Neural-network predictions for known or invented materials (not simulated directly):

| formula | symmetry | system | functional | remark | result |
|---|---|---|---|---|---|
| film of Cu(001) on ZnAl$_2$O$_4$(001) | - | - | ML-r²SCAN+rVV10 with HSE06 band edges | - | electron barrier 2.42 eV |
| ordered Hf$_{0.5}$Zr$_{0.5}$Ni$_3$(10-11) surface | P6$_3$/mmc | - | ML-DFT-r2SCAN | - | adsorption energy of CO by r2SCAN -2.36 eV |
| Sn$_6$FeLa$_2$ | Amm2 | - | ML-DFT-r2SCAN | - | formation energy -0.44 eV per atom |
| W$_2$Fe$_2$O$_9$ | R-3c | - | ML-DFT-r2SCAN | - | shear modulus 66 GPa |
| MnMg$_3$K$_4$F$_{12}$(100) surface | Im-3m | from the bulk band edges | ML-r²SCAN+U | - | ionization potential 4.54 eV |
| monolayer ZrS$_3$ in contact with PdTe$_2$ | - | - | ML-r²SCAN+rVV10 with HSE06 band edges | this method failed a lab check | electron barrier 0.25 eV |
| Ni$_{16}$Sr$_7$ | I-42m | - | ML-DFT-r2SCAN | - | resistivity at 300 K 66 μΩ cm |
| NbYH$_3$ | P4mm | - | ML-DFT-r2SCAN | - | resistivity at 300 K 23.3 μΩ cm |